Surrogate-model predictions

formula & method & remark & W$_{sep}$ [J m-2] \\
\hline
ThNi$_{2}$(10$\bar{1}$1)/TaP(103) stack & ML-predicted r²SCAN+rVV10 & - & 3.11 \\
In(001)/LaH$_{2}$(110) stack & ML-predicted r²SCAN+rVV10 & - & 1.34 \\
BaPd(111)/TiB(001) stack & ML-predicted r²SCAN+rVV10 & - & 2.28 \\
SrPd$_{2}$(111)/AlN(11$\bar{2}$0) stack & ML-predicted r²SCAN+rVV10 & this method failed a lab check: work of separation & 1.61 \\
Fm-3m LuN(100) on I4/mmm Sr3Ti2O7(001) & ML-predicted r²SCAN+rVV10 & - & 0.83 \\
Pm-3m TmIn3(100) on Fm-3m HfC(100) & ML-predicted r²SCAN+rVV10 & - & 2.27 \\
ZrC(100)/ZnAl$_{2}$S$_{4}$(100) stack & ML-predicted r²SCAN+rVV10 & this method failed a lab check: work of separation & 0.61 \\
Ni$_{3}$Sn$_{4}$(001)/tetragonal BaTiO$_{3}$(100) stack & ML-predicted r²SCAN+rVV10 & this method failed a lab check: work of separation & 1.37 \\